Learned estimates of DFT results

Calculations on the point defect Pb_Bi in emplectite (BiCuS2) with ML-r2SCAN+rVV10 with HSE06 band edges (remark: further charges may be stable) yield an ε(0/-) − Ev of 0.02 eV.
Calculations on the point defect V_Li in Li2HfO3 (space group C2/m, monoclinic) with ML-r2SCAN with HSE06 band edges (remark: further charges may be stable) yield an ε(0/-) − Ev of 1.17 eV.
With ML-r2SCAN+rVV10 with HSE06 band edges, we obtain for the point defect Al_Sn in La3CuSnSe7 (space group P6_3, hexagonal) (remark: further charges may be stable) an ε(0/-) − Ev of 0.17 eV.
Calculations on Mg on La's site in La2O2Te (space group I4/mmm) with ML-DD-RSH-CAM (remark: further charges may be stable) yield an ε(0/-) − Ev of 0.05 eV.
With ML-r²SCAN, we obtain for the point defect Be_Al in AlN (space group P6_3mc, hexagonal) (remark: further charges may be stable) an ε(0/-) − Ev of 1.19 eV.
Calculations on the point defect H_i in RbBeP (space group P6_3/mmc, hexagonal) with ML-HSE (remark: further charges may be stable) yield an ε(0/-) − Ev of 1.03 eV.
Calculations on the point defect Cr_Al in Bi3Al5O12 (space group Ia-3d, cubic) with ML-HSE (remark: further charges may be stable) yield an ε(0/-) − Ev of 2.76 eV.
With ML-DD-RSH-CAM, we obtain for S vacancy in HfSeS (space group P-3m1) (remark: further charges may be stable) an ε(0/-) − Ev of 1.58 eV.
With ML-r2SCAN+rVV10 with HSE06 band edges, we obtain for O on As's site in LaAs2 (space group P21/c) (remark: further charges may be stable) an ε(0/-) − Ev of 0.00 eV.
Calculations on the point defect N_O in SrSc2(SeO3)4 (space group P-1, triclinic) with ML-HSE (remark: further charges may be stable) yield an ε(0/-) − Ev of 1.95 eV.
With ML-HSE, we obtain for the point defect Re_Zr in La2Zr2O7 (space group C2/m, monoclinic) (remark: further charges may be stable) an ε(0/-) − Ev of 4.55 eV.
Calculations on V on Zn's site in CaZnSi2O6 (space group C2/c) with ML-HSE (remark: further charges may be stable) yield an ε(0/-) − Ev of 5.86 eV.
Calculations on Ca vacancy in CaBi4S7 (space group C2/m) with ML-r2SCAN+rVV10 with HSE06 band edges (remark: further charges may be stable) yield an ε(0/-) − Ev of 0.23 eV.
With ML-DD-RSH-CAM, we obtain for the point defect Al_Ge in Ge3TeS2 (space group Cc, monoclinic) (remark: further charges may be stable) an ε(0/-) − Ev of 0.47 eV.
Calculations on the point defect Cl_S in hexagonal beta-CuSCN with ML-HSE (remark: further charges may be stable) yield an ε(0/-) − Ev of 0.98 eV.
Calculations on the point defect H_i in γ-orthorhombic B with ML-r2SCAN with HSE06 band edges (remark: further charges may be stable) yield an ε(0/-) − Ev of 2.26 eV.
Calculations on the point defect H_i in ScPdSb (space group F-43m, cubic) with ML-r2SCAN with HSE06 band edges (remark: further charges may be stable) yield an ε(0/-) − Ev of 0.08 eV.
With ML-HSE, we obtain for Li on Mg's site in Mg2Gd2O5 (space group Ima2) (remark: further charges may be stable) an ε(0/-) − Ev of 0.54 eV.
With ML-HSE, we obtain for Ru vacancy in YRuO4 (space group I41/a) (remark: further charges may be stable) an ε(0/-) − Ev of 1.33 eV.
Calculations on the point defect C_P in ordered MgSb0.5P1.5 (space group Cmc2_1, orthorhombic) with ML-r2SCAN with HSE06 band edges (remark: further charges may be stable) yield an ε(0/-) − Ev of 0.32 eV.
Calculations on Gd on Hf's site in HfO2 (space group Pca21) with ML-r²SCAN (remark: further charges may be stable; 4f levels left out) yield an ε(0/-) − Ev of 0.68 eV.
Calculations on the point defect N_O in ordered Sn0.5Ge0.5O2 (space group Cmmm, orthorhombic) with ML-r2SCAN with HSE06 band edges (remark: further charges may be stable) yield an ε(0/-) − Ev of 2.32 eV.
With ML-r2SCAN with HSE06 band edges, we obtain for the point defect Fe_S in CuBeGaS3 (space group P2_1, monoclinic) (remark: further charges may be stable) an ε(0/-) − Ev of 1.70 eV.
Calculations on the point defect V_S in Al4CS4 (space group Cmc2_1, orthorhombic) with ML-HSE (remark: further charges may be stable) yield an ε(0/-) − Ev of 3.25 eV.